These calculated values have been blurred a little, so none is exact.

The table lists the approximate r2SCAN+rVV10 with HSE06 band edges conduction offset (film less substrate) for K3As (10-10) [P63/mmc]/Zn2SnO4 (011) [Imma] [spinel (111)] as about 0.7 eV.
For a system consisting of KLaTe2 (0001) [R-3m]/Nb2O5 (100) [C2/c], the approximate r2SCAN+rVV10 with HSE06 band edges conduction offset (film less substrate) is 2.03 eV.
We consider ZnP2 (001) [P43212]/BiGaO3 (100) [Pcca], for which the approximate r2SCAN+rVV10 with HSE06 band edges conduction offset (film less substrate) is 0.9 eV.
The table lists the approximate r2SCAN+rVV10 with HSE06 band edges conduction offset (film less substrate) for Ag5SbS4 (010) [Cmc21]/AlP (110) [F-43m] as 0.17 eV.
Question: For B (10-11) [R-3m]/InAs (111)A [F-43m], what is the conduction offset (film less substrate) in approximate r2SCAN+rVV10 with HSE06 band edges? Answer: 2.10 eV.
Approximate r2SCAN+rVV10 with HSE06 band edges puts the conduction offset (film less substrate) for P63/mmc InGaO3(11-20) on I-42d CdSiAs2(101) at -1.11 eV.
For a system consisting of ZnTe (110) [F-43m]/SiO2 (01-11) [P3221], the approximate r2SCAN+rVV10 with HSE06 band edges conduction offset (film less substrate) is -2.43 eV.
The value we adopt for the approximate r2SCAN+rVV10 with HSE06 band edges conduction offset (film less substrate) of Sr3Sn2O7 (100) [Cmcm]/PtAs2 (110) [Pa-3] is about 0.0 eV.
At the approximate r2SCAN+rVV10 with HSE06 band edges level, the conduction offset (film less substrate) for AlN (10-10) [P63mc]/Cu2HgSiS4 (110) [Pmn21] is about 1.60 eV.
The approximate r2SCAN+rVV10 with HSE06 band edges value of the conduction offset (film less substrate) for Imma SiB3(110) on Cmcm CaPtO3(010) is about -0.6 eV.
The approximate r2SCAN+rVV10 with HSE06 band edges conduction offset (film less substrate) for InS (010) [Pnnm]/La2O3 (0001) [P-3m1] is -2.88 eV.
Applied to Ag2SO4 (011) [Fddd]/ZrOS (110) [P213], approximate r2SCAN+rVV10 with HSE06 band edges gives the conduction offset (film less substrate) as about -1.06 eV.
Using approximate r2SCAN+rVV10 with HSE06 band edges, we find that the conduction offset (film less substrate) for I4/mmm Ca4As2O(001) on P4/nmm BaHCl(001) is about -0.8 eV.
